{"formula": "copper(110)–ML germanium selenide interface", "xc": "ML-r2SCAN+rVV10 with HSE06 band edges", "remark": "this method failed a lab check", "electron barrier height [eV]": 0.86}
{"formula": "Hf3ScC", "sg": "Cm", "xc": "ML-r2SCAN", "B_0 [GPa]": 113}
{"formula": "CaCu2As2", "sg": "I4/mmm", "xc": "ML-r2SCAN", "remark": "without LO-TO splitting", "highest optical phonon frequency at Γ [cm^-1]": 230}
{"formula": "K2BaV4O12", "sg": "P4/nbm", "xc": "ML-HSE06, on the structure from r2SCAN", "ε_∞ (HSE06)": 2.93}
{"formula": "VZnAg2Cl4F5", "sg": "P-1", "xc": "ML-r2SCAN+rVV10", "r2SCAN-BTE orientationally averaged lattice thermal conductivity at 300 K in the isotopically pure limit [W/mK]": 0.72}
{"formula": "(14-50) Al7CrO12 surface", "sg": "R-3", "xc": "ML-r2SCAN", "ionisation energy [eV]": 5.72}
{"formula": "(10-11) TiTa4Te surface", "sg": "P6_3/mmc", "xc": "ML-r2SCAN", "E_surf [J m-2]": 1.63}
{"formula": "Al0.5625Ga0.4375P/InP0.875Sb0.125 on GaSb(110)", "xc": "ML-HSE06 + SOC", "remark": "this method failed a lab check", "conduction band discontinuity ΔE_c (positive if higher in the second layer) [eV]": -0.08}
{"formula": "Fr3Cu3As2", "sg": "R-3m", "xc": "ML-r2SCAN", "r2SCAN-BTE orientationally averaged lattice thermal conductivity at 300 K in the isotopically pure limit [W/mK]": 0.45}
{"formula": "CuCoMnO4", "sg": "P4_122", "xc": "ML-r2SCAN+U+rVV10", "formation enthalpy [eV/atom]": -1.39}
{"formula": "CsBrO3", "sg": "C2", "xc": "ML-r2SCAN", "shear elastic modulus [GPa]": 8.6}
{"formula": "(10-2) Hf2WO7 surface", "sg": "P2_1/c", "xc": "ML-r2SCAN+rVV10", "ionisation energy [eV]": 7.65}
{"formula": "amorphous Si82Cu18 oxide", "xc": "ML-r2SCAN with HSE06's shift", "remark": "a learned potential made the glass; this method failed a lab check", "estimated optical band gap (Tauc) [eV]": 4.96}
{"formula": "BiAg16Zn7AlSi7S32", "sg": "Cm", "xc": "ML-B3LYP", "formation enthalpy [eV/atom]": -0.61}
{"formula": "Ba2Li2Ag3BiS6", "sg": "C2/m", "case": "V(S) defect", "xc": "ML-DD-RSH-CAM", "remark": "further charges may be stable", "acceptor ionization energy (−1/0) [eV]": 2.04}
{"formula": "bilayer CdHBr", "xc": "ML-r2SCAN+rVV10", "remark": "this method failed a lab check", "separation work [J m-2]": 0.220}